Approximate values: calculated results with some random noise added.

Using approximate r2SCAN+rVV10 with HSE06 band edges, we find that the E_F − E_v at the interface for the orthorhombic YSi(001)/tetragonal KAgO(110) contact (remark: this method failed a lab check: a barrier's change between two metals on one substrate) is about 2.87 eV.
Within the approximate hybrid DFT (HSE06) approximation, the transition level ε(0/-1) measured from the VBM for Si at the Hf position (Si_{Hf}) in o-hafnium dioxide (Pca2_1) takes the value about 5.0 eV.
The approximate r2SCAN (Ansatz, on VASP's structure) functional places the change in electron barrier height (ΔΦ_B,n) for Ga_Si at the a-Ti0.50Si0.50/Si contact (plane 3, site 1, 4 Si neighbours, sample 2) at 0.36 eV.
The segregation energy at the most favorable site for hydrogen in gold at 500 K, according to approximate DFT (r2SCAN), is about -0.52 eV.
With exchange and correlation described by approximate PBE0, the transition level ε(-4/-5) measured from the VBM for a complex of Mg at the Al position and C at the Al position (Mg_{Al}–C_{Al}) in α-aluminium oxide (R-3c) (remark: C_Al–Mg_Al(-4) has rearranged away from the named sites; the host may rearrange around C_Al–Mg_Al(-4); C_Al–Mg_Al(-4) may not be converged; C_Al–Mg_Al(-5) has rearranged away from the named sites; the host may rearrange around C_Al–Mg_Al(-5); some electrons of C_Al–Mg_Al(-5) may be the host's own; C_Al–Mg_Al(-5) may not be converged) is 8.22 eV.
Modelling Ge on Al's site next to Zr on Al's site in wurtzite AlN (P63mc) with approximate hybrid DFT (HSE06), one finds that the transition level ε(0/-1) measured from the VBM is about 4.3 eV.
